Crystal	Symmetry	Functional	Result
intermetallic TaNiIrAl	I4̄m2, no. 119	ML-r2SCAN meta-GGA	shear modulus G 80 GPa
BaIn2GeS6	P1	ML-r2SCAN meta-GGA	K_0 30.5 GPa